Machine-learning estimates, not calculations

Compound; Theory; Remark; Result
palladium(110) on top of KSnAs(101̄0); surrogate r2SCAN+rVV10; this method failed a lab check: work of separation; separation work 2.2 J/m2
Fm-3m LaMg3(100) on P-3m1 Pr2O3(01-11); surrogate r2SCAN+rVV10; this method failed a lab check: work of separation; separation work 1.1 J/m2
W(110) on SrO(110) (rock salt structure); surrogate r2SCAN+rVV10; this method failed a lab check: a work of adhesion's change between two substrates; ideal work of separation (W_sep) 1.9 J/m2
copper germanium sulfide (010) on top of strontium oxide (100); surrogate r2SCAN+rVV10; -; separation work 0.8 J/m2
cobalt disilicide (111) on top of CaZn₂As₂(101̄1); surrogate r2SCAN+rVV10; this method failed a lab check: work of separation; separation work 1 J/m2
Ti₂GaN(0001) on top of Ca₃VN₃(100); surrogate r2SCAN+rVV10; this method failed a lab check: work of separation; separation work 1.7 J/m2
tantalum disilicide (0001) on top of cesium bromide (110); surrogate r2SCAN+rVV10; this method failed a lab check: work of separation; separation work 0.6 J/m2
AgMg(110) on top of titanium monosilicide (110); surrogate r2SCAN+rVV10; this method has passed no lab check, and failed one on pairs that react; ideal work of separation (W_sep) 1.9 J/m2
CoGa(110) on top of thorium monoselenide (100); surrogate r2SCAN+rVV10; -; separation work 2.5 J/m2
BiTi₈O₇(010) on top of iron diarsenide (001); surrogate r2SCAN+rVV10; this method failed a lab check: work of separation; separation work 2.1 J/m2
scandium diboride (112̄0) on top of cadmium diphosphide (100); surrogate r2SCAN+rVV10; this method failed a lab check: work of separation; separation work 1.8 J/m2
Pnnm PtGe2(110) on Pm-3m RuAl(111); surrogate r2SCAN+rVV10; -; separation work 4.2 J/m2
Cu₃Au(100) on top of Hf₃Ge₂(110); surrogate r2SCAN+rVV10; -; separation work 3.9 J/m2
I4/mmm TiGa3(001) on Fm-3m Rh(110); surrogate r2SCAN+rVV10; -; separation work 4.8 J/m2
magnesium diboride (101̄1) on top of ZrNi₃(0001); surrogate r2SCAN+rVV10; -; separation work 3.6 J/m2
pentaniobium trisilicide (110) on top of hexagonal cobalt(0001); surrogate r2SCAN+rVV10; -; separation work 4 J/m2
Fm-3m Ca(111) on P-3m1 La2O2S(0001); surrogate r2SCAN+rVV10; this method failed a lab check: work of separation; separation work 1.3 J/m2
YPd₃(110) on top of lanthanum monosulfide (100); surrogate r2SCAN+rVV10; -; separation work 2.3 J/m2
I4mm Pb2ZrTiO6(110) [perovskite (100)] on Amm2 BaTiO3(100); surrogate r2SCAN+rVV10; -; separation work 2.5 J/m2
diniobium carbide (100) on top of tantalum carbide (100); surrogate r2SCAN+rVV10; -; separation work 3.3 J/m2
VIr₃(110) on top of SrHg(110); surrogate r2SCAN+rVV10; -; separation work 3.2 J/m2
disilicon dinitride oxide (110) on top of dicalcium stannide (001); surrogate r2SCAN+rVV10; -; separation work 1.6 J/m2
MgAg(100) on top of palladium monosilicide (111); surrogate r2SCAN+rVV10; -; separation work 2.4 J/m2
LaGa₂(0001) on top of sodium phosphide (0001); surrogate r2SCAN+rVV10; this method failed a lab check: work of separation; separation work 0.9 J/m2
Pm-3m ThTe(110) on P-3m1 CaMg2As2(0001); surrogate r2SCAN+rVV10; this method failed a lab check: work of separation; separation work 1 J/m2
I4/mmm WSi2(001) on Fm-3m PmPo(100); surrogate r2SCAN+rVV10; -; separation work 2.1 J/m2
magnesium fluoride (100) on top of lanthanum oxyfluoride (001); surrogate r2SCAN+rVV10; -; separation work 1.3 J/m2
cubic cadmium sulfide (110) on top of cesium auride (100); surrogate r2SCAN+rVV10; -; separation work 0.7 J/m2
Pm-3m TiRe(100) on P-6m2 ZrTe(10-10); surrogate r2SCAN+rVV10; -; separation work 1.9 J/m2
P4/mmm NbIr(110) on I4/mmm Ca2ZnN2(001); surrogate r2SCAN+rVV10; this method failed a lab check: work of separation; separation work 2.4 J/m2
molybdenum(110) on top of tin dioxide (101); surrogate r2SCAN+rVV10; this method failed a lab check: a work of adhesion's change between two substrates; ideal work of separation (W_sep) 3.8 J/m2
NaInSe₂(112̄0) on top of scandium nitride (100); surrogate r2SCAN+rVV10; -; separation work 0.5 J/m2